Estimates for ideal, clean interfaces

{"formula": "Fd-3m LaNi2(110) on P63/mmc Ta3AlC2(0001)", "xc": "ML-estimated r2SCAN+rVV10", "work per unit area to separate the interface into two free surfaces [J m-2]": 3.87}
{"formula": "Fe3Al2Si4(021)/SnO2(110)", "xc": "ML-estimated r2SCAN+rVV10", "remark": "this method failed a lab check: work of separation", "work per unit area to separate the interface into two free surfaces [J m-2]": 2.15}
{"formula": "TiSi2(010) (Fddd)/Ti3AlN(110)", "xc": "ML-estimated r2SCAN+rVV10", "work per unit area to separate the interface into two free surfaces [J m-2]": 4.22}
{"formula": "I4/mmm TaNi2(110) on Pm-3m YbIn(100)", "xc": "ML-estimated r2SCAN+rVV10", "work per unit area to separate the interface into two free surfaces [J m-2]": 3.06}
{"formula": "Ru7B3(0001)/Cr(111)", "xc": "ML-estimated r2SCAN+rVV10", "work per unit area to separate the interface into two free surfaces [J m-2]": 5.25}
{"formula": "CuGaO2(01-12)/Ba3In2O6(001)", "xc": "ML-estimated r2SCAN+rVV10", "work per unit area to separate the interface into two free surfaces [J m-2]": 1.06}
{"formula": "Fd-3m Mg2GeO4(110) on Pnma CaZrO3(001)", "xc": "ML-estimated r2SCAN+rVV10", "work per unit area to separate the interface into two free surfaces [J m-2]": 2.87}
{"formula": "PtSi(011)/CrO2(101)", "xc": "ML-estimated r2SCAN+rVV10", "work per unit area to separate the interface into two free surfaces [J m-2]": 2.55}
{"formula": "YbIn(100)/CuAlTe2(103)", "xc": "ML-estimated r2SCAN+rVV10", "remark": "this method failed a lab check: work of separation", "work per unit area to separate the interface into two free surfaces [J m-2]": 1.6}
{"formula": "WB2(0001)/PtSi(100)", "xc": "ML-estimated r2SCAN+rVV10", "work per unit area to separate the interface into two free surfaces [J m-2]": 4.46}
{"formula": "Ar(111)/AlTaO4(010)", "xc": "ML-estimated r2SCAN+rVV10", "work per unit area to separate the interface into two free surfaces [J m-2]": 0.19}
{"formula": "Sb(0001)/hexagonal BN(0001)", "xc": "ML-estimated r2SCAN+rVV10", "remark": "this method failed a lab check: work of separation", "work per unit area to separate the interface into two free surfaces [J m-2]": 0.28}